## barium hafnium sulfide (Ba5Hf2S11) (P-1)
ML-r2SCAN results
electron mass parallel to the c-axis: 1.6 mₑ

## SbAsO4 (Pnma)
ML-r²SCAN+U results
electron mass parallel to the c-axis: 1.3 mₑ